At the ML-r²SCAN level, HfOs on BAs(110) shows an interfacial energy per unit area (γ$_{int}$) of 1.10 J/m².
According to ML-r²SCAN, a vanadium phosphide/InGaP$_{2}$ (001) Schottky contact has an interfacial energy per unit area (γ$_{int}$) of 1.32 J/m².
At the ML-r²SCAN level, a Pd$_{2}$B/indium arsenide (110) Schottky contact shows an interfacial energy per unit area (γ$_{int}$) of 0.46 J/m².
According to ML-r²SCAN, a platinum digermanide/AlGaAs$_{2}$ (001) Schottky contact has an interfacial energy per unit area (γ$_{int}$) of 0.72 J/m².
At the ML-r²SCAN level, a TiCu/SiGe (001) Schottky contact shows an interfacial energy per unit area (γ$_{int}$) of -0.33 J/m².
According to ML-r²SCAN, a MgEr/AlGaSb$_{2}$ (001) Schottky contact has an interfacial energy per unit area (γ$_{int}$) of -0.98 J/m².
According to ML-r²SCAN, ZrNi on CdSe(10-10) has an interfacial energy per unit area (γ$_{int}$) of -0.30 J/m².
At the ML-r²SCAN level, a CuGa$_{2}$/zinc selenide (001) Schottky contact shows an interfacial energy per unit area (γ$_{int}$) of 0.60 J/m².
At the ML-r²SCAN level, a TaRh$_{3}$/zinc sulfide (001) Schottky contact shows an interfacial energy per unit area (γ$_{int}$) of 1.15 J/m².
According to ML-r²SCAN, Nb3Ga on 6H-SiC(000-1) has an interfacial energy per unit area (γ$_{int}$) of 1.39 J/m².
At the ML-r²SCAN level, a TiCu$_{2}$Al/β-Ga$_{2}$O$_{3}$ (010) Schottky contact shows an interfacial energy per unit area (γ$_{int}$) of -0.22 J/m².
According to ML-r²SCAN, a PtPb$_{4}$/cadmium selenide (0001) Schottky contact has an interfacial energy per unit area (γ$_{int}$) of 0.27 J/m².
At the ML-r²SCAN level, La4Rh3 on Cd2SeTe(110) shows an interfacial energy per unit area (γ$_{int}$) of -1.49 J/m².
At the ML-r²SCAN level, a Zr$_{2}$Rh/O-terminated diamond (001) Schottky contact shows an interfacial energy per unit area (γ$_{int}$) of -5.97 J/m².
According to ML-r²SCAN, Ni2B on 3C-SiC(110) has an interfacial energy per unit area (γ$_{int}$) of 2.01 J/m².
According to ML-r²SCAN, a VPt/silicon (111) Schottky contact has an interfacial energy per unit area (γ$_{int}$) of 0.00 J/m².